Note: every value here is a machine-learned estimate of the named method's result; none was calculated or measured. Some random noise has been added.

The table lists the estimated HSE06 binding energy (drop in energy from two distant neutral defects to one neutral pair) for the nearest-neighbour configuration of Sn on the Si sublattice and one Mg atom in place of a host Si atom in SiGe (F-43m) as 0.38 eV.
In the estimated HSE06 description of an interstitial F atom and a single O vacancy on neighbouring sites in BeO, the defect binding energy (pair and separate parts all uncharged, positive means bound) is 12.1 eV.
Applied to Te occupying one O site as a nearest neighbour of an extra Co atom between lattice sites in bixbyite Y2O3, estimated HSE06 gives the binding energy (separated minus paired, all defects neutral) as about 0.35 eV.
With exchange and correlation described by estimated HSE06, the association energy (energy released on pairing, with all species neutral) for SiGe containing the Ge monovacancy and the Ta_Ge substitutional defect as nearest neighbours is about 2.9 eV.
The relaxed interfacial work of separation for the Zr(0001)/Ti-ended aluminium diboride-type TiB2(0001) junction incorporating 0.58 ML of Cr (remark: this method has passed no lab check, and failed one on pairs that react), according to estimated r2SCAN+rVV10, is 4.4 J/m2.
In this work, the dopant segregation energy (positive if the dopant prefers the semiconductor interior to every interface site) for F at an interstitial site at the junction of amorphous Ho0.7Si0.3O1.41N0.16 and Ge(001) (remark: an idealized interface; a learned potential made the glass) at the estimated r2SCAN level is about -2.5 eV.
For an extra Na atom between lattice sites placed at the amorphous Al2O3-on-Si3Ge(001) interface (remark: an idealized interface; a learned potential made the glass), the interfacial segregation energy (energy at the preferred interface site, taking the semiconductor interior as zero) at the estimated r2SCAN level of theory is -4.0 eV.
Within the estimated HSE06 approximation, the binding energy (drop in energy from two distant neutral defects to one neutral pair) for substitutional Sc on the Al site immediately neighbouring substitutional Nb on the Al site in θ-Al2O3 takes the value 0.4 eV.
The estimated HSE06 pair stabilization energy (energy saved by combining two neutral defects into a neutral complex) for Au at a site normally held by Zr and Ti at a site normally held by Zr on neighbouring sites in ZrO2 (P21/c) is about 0.5 eV.
Method: estimated r2SCAN; property: relaxed separation energy per unit area; structure: the Sn(100)/δ-MoN-type MoN(0001) interface after the addition of F at an areal density of 11.5 nm^-2 (remark: not checked against measurements); value: about 0.5 J/m2.
For a complex of one Ni atom in an interstitial position and the Sb_S substitutional defect at nearest-neighbour separation in bulk 2H-WS2 (remark: all defects neutral), we find the estimated HSE06 pair binding energy to be 1.1 eV.
The estimated HSE06 association energy (energy released on pairing, with all species neutral) for the nearest-neighbour pair of an interstitial H atom and Sb occupying one Ti site in TiO2 (P42/mnm) is 0.8 eV.
